ML estimates (not calculations)

Ca0.5Pb0.5SnO3/K0.5Na0.5SbO3 on SrTiO3(001) by an ML model of a dielectric-dependent hybrid+SOC (remark: this method failed a lab check) => VBM of Ca0.5Pb0.5SnO3 relative to K0.5Na0.5SbO3 1.48 eV
La7 Si6 (I4/mmm) by ML-DFT-r2SCAN => estimated E_g 0.00 eV
Cu2 Mn1 O2 (I4/mmm) by ML-DFT-r2SCAN => estimated E_g 0.00 eV
bilayer MnSb2S4 by ML-r2SCAN+rVV10 (remark: this method failed a lab check) => W_sep 0.329 J m⁻²
Cu1 In1 S5 Zn3 (P1), Mg-on-Cu substitution by ML-DFT-HSE06 (remark: further charges may be stable) => transition level ε(+1/0) measured from the VBM 2.17 eV
Br1 O4 Y3 (Cmcm), interstitial O by ML-r2SCAN with HSE06 band edges (remark: further charges may be stable) => transition level ε(+1/0) measured from the VBM 0.78 eV
Cu3 Na1 Pd4 S5 Sr12 (P-1) by ML-DFT-r2SCAN => plasma frequency 1.47 eV
orthorhombic PdSe2(001) on top of tetragonal ZrS(001) by ML-r2SCAN+rVV10 (remark: this method failed a lab check) => ideal work of separation 0.71 J m⁻²
Ag3 Ta2 W1 (Cmmm) by ML-DFT-r2SCAN => plasma frequency 4.74 eV
Pt3Sn(111) on LaInO3(100) (orthorhombic perovskite structure) by ML-r2SCAN+rVV10 with HSE06 band edges => n-type Schottky barrier height 2.03 eV
yttrium disilicide (R-3m), Si vacancy migration, path: the easiest by ML-r2SCAN on a learned potential's paths => migration barrier E_m 0.33 eV
pyrochlore Bi2Ru2O7(100) on top of body-centered cubic W(110) by ML-r2SCAN+rVV10 (remark: this method failed a lab check) => ideal work of separation 3.45 J m⁻²
P63/mmc VP(10-10) on Fm-3m RbF(100) by ML-r2SCAN+rVV10 with HSE06 band edges (remark: this method failed a lab check) => n-type Schottky barrier height 4.86 eV
Ce1 Cr1 O6 Zr1 (P4_2nm), neutral vacant O site, O-rich conditions by ML-r2SCAN+U => energy of formation 2.29 eV
amorphous Zr68Ca32 oxide by ML-r2SCAN with HSE06's shift (remark: a learned potential made the glass; this method failed a lab check) => estimated Tauc band gap 5.25 eV
In5 Sr1 (P6/mmm) by ML-DFT-PBEsol => heat of formation -0.26 eV/atom
As3 Au5 Ge2 (P2_1) by ML-r2SCAN+rVV10 => plasma frequency 2.77 eV
La3 Rh8 Sr1 (P6_3/mmc) by ML-DFT-r2SCAN => plasma frequency 3.20 eV
TaTc2I2 (C2/m), (001) surface by ML-r2SCAN+rVV10 => E_surf 0.15 J m⁻²
Ag2 Mg6 Ni1 (P-62m) by ML-DFT-r2SCAN => plasma frequency 5.82 eV
amorphous Pb12Al11Te77 by ML-r2SCAN+D3 (remark: a learned potential made the glass) => energy of formation (E_form) -0.12 eV/atom
cubic Mg2Ge(111)/sulvanite-type Cu3TaTe4(110) heterojunction, lattice match 2 by ML-r2SCAN+rVV10 with HSE06 band edges => VBM of Mg2Ge relative to Cu3TaTe4 0.94 eV
Li2PbGeO4 (Pmn21) by ML-DFT-r2SCAN => m_h* 1.71 m0
glassy silicon magnesium yttrium oxide (Si0.57Mg0.28Y0.15O1.645) by an ML model of a learned potential => mass per unit volume 2.94 g/cm³